formula  space group  system  functional  remark  result
LaMn2AlN  Cmcm, #63  -  ML-r²SCAN  -  elastic stiffness C13 50 GPa
MnTiTaSe4  I4/m, #87  -  ML-r²SCAN  -  elastic stiffness C12 34 GPa
Y3Cu8O16  P-4, #81  -  ML-r2SCAN+U  -  maximum atomic magnetic moment μ_max 0.67 μB
YCr4Al8  I4/mmm, #139  -  ML-r²SCAN  -  reflectance at a wavelength of 450 nm 51.6 %
La3ScCu5  P-31m, #162  -  ML-r2SCAN+rVV10  -  density of states at the Fermi energy 0.74 per eV per atom
HoScHg  Pnma, #62  -  ML-r²SCAN  -  mean sound velocity v_m 2.18 km/s
Bi2ZrO5  Cmc2_1, #36  -  ML-r²SCAN  -  hole polaron binding energy 218 meV
Ba8As5S  I-4, #82  -  ML-r2SCAN+rVV10  -  elastic stiffness C13 19 GPa
AgZrZn  P4mm, #99  neutral vacancy on the Zr sublattice, Zr-rich  ML-r²SCAN  -  change in total magnetic moment 0.00 μB
Na2LiPBr6  R3, #146  -  ML-r2SCAN+rVV10 shifted to the HSE06 gap  -  estimated onset energy in excess of the band gap E_g 0.045 eV
non-crystalline Zn0.39In0.36Sn0.25Ox  -  -  ML-r2SCAN+rVV10  a learned potential made the glass  mean bond length 2.080 Å
PtCuZn3  C2/c, #15  -  ML-r²SCAN  -  RMS Fermi velocity 9.6 ×10⁵ m/s